Machine-learning estimates for materials that may not exist (not calculations):

Task: estimate the ML-r2SCAN with HSE06's shift result for melt-quenched amorphous Bi2O3-La2O3 (30 mol% La2O3, balance Bi2O3) (remark: a learned potential made the glass; this method failed a lab check).
Answer: estimated Tauc gap 3.08 eV

Q: What does ML-r2SCAN give for Th2PON [P3m1]?
A: The estimated band gap is 1.58 eV.

Q: What does ML-r2SCAN give for the H–S antisite pair in triclinic C6H9NO7S [P-1, #2] (charge: 0)?
A: The energy to exchange two nearby atoms is 3.15 eV.

Q: What does ML-r2SCAN give for the Pd(Ti) alloy at 900 K?
A: The free energy of segregation to grain boundaries is 0.00 eV.

Task: estimate the ML-r2SCAN+rVV10 result for orthorhombic InAuTe2 [Pbcn, #60].
Answer: estimated band gap 1.14 eV

Q: What does ML-r2SCAN give for a neutral vanadium vacancy defect (Va_V) in orthorhombic Ru5V6Nb [Cmmm, #65] (μ_V at the V-rich limit)?
A: The defect formation energy is 2.03 eV.

Q: What does ML-r2SCAN with HSE06 band edges give for a native calcium interstitial (Ca_i) in trigonal CaAs2O6 [P-31m, #162] (under the most favorable growth conditions for the defect) (remark: further charges may be stable)?
A: The formation energy with Fermi level in mid gap is 3.33 eV.

Q: What does ML-r2SCAN+rVV10 give for the interface between Sr(001) and WO2(111) (remark: this method failed a lab check)?
A: The work of separation is 1.94 J/m².

Q: What does ML-HSE06 + SOC give for Al0.0625Ga0.9375P/AlAs0.625P0.375 on In0.875Al0.125As(001) (remark: this method failed a lab check)?
A: The electron barrier from the first layer into the second is 0.20 eV.

Q: What does ML-r2SCAN give for cubic Al2AgNi [Fm-3m, #225]?
A: The estimated band gap is 0.00 eV.

Task: estimate the ML-r2SCAN result for the monoclinic Ca6PN(101) surface [C2/m, #12].
Answer: work function 2.83 eV

Task: estimate the ML-r2SCAN result for tetragonal ScY2Cs9F18 [I4/mmm, #139] (temperature: 300).
Answer: mean lattice thermal conductivity with one isotope of each element at 300 K by the Boltzmann equation in r2SCAN 0.61 W/(m K)

Q: What does ML-r2SCAN with HSE06's shift give for melt-quenched amorphous HfO2-Ta2O5-Y2O3 (molar ratio 65.8:22.1:12.1) (remark: a learned potential made the glass; this method failed a lab check)?
A: The estimated Tauc gap is 4.97 eV.

Task: estimate the ML-r2SCAN with HSE06 band edges result for V3Pd on β-Ga2O3(100) (remark: this method failed a lab check).
Answer: electron barrier 0.23 eV

Task: estimate the ML-r2SCAN result for a crystalline MoC electrode on a-ZrO2, with 2 O/nm² at the interface (remark: a learned potential made the glass).
Answer: unrelaxed work of separation 3.08 J/m²

Q: What does ML-HSE06 give for Ta2FePtGe2 [I-42d]?
A: The electronic permittivity is 17.3.

Task: estimate the ML-r2SCAN result for tellurium dissolved at low concentration in face-centered cubic palladium.
Answer: heat of solution from its element -0.84 eV

Task: estimate the ML-r2SCAN+rVV10 result for melt-quenched amorphous ZrO2-TiO2-HfO2 (36 mol% TiO2 and 21 mol% HfO2, balance ZrO2) (remark: a learned potential made the glass).
Answer: formation energy -3.56 eV/atom

Q: What does ML-r2SCAN+rVV10 give for orthorhombic HgAg2AcGeTe7 [Cccm, #66]?
A: The mean linear thermal expansion at 300 K is 13.5 ppm/K.

Task: estimate the ML-r2SCAN result for the monoclinic Au2IrLa3(310) surface [C2/m, #12].
Answer: work function 2.89 eV

Task: estimate the ML-r2SCAN+rVV10 result for cubic Bi2Ru2O7(100) on cubic YNiBi(110) (remark: this method failed a lab check).
Answer: work of separation 2.34 J/m²

Q: What does ML-r2SCAN, quasi-harmonic to first order give for hexagonal Cu11Fe3AlSc3 [P6/mmm, #191]?
A: The mean linear thermal expansion at 300 K by r2SCAN is 13.0 10⁻⁶/K.

Task: estimate the ML-r2SCAN result for tetragonal V7Hf18SrS36 [P42/mmc, #131].
Answer: energy of formation -1.68 eV per atom

Task: estimate the ML-r2SCAN result for tetragonal Mg14Si16RuRh6 [I-4m2, #119].
Answer: shear modulus 51 GPa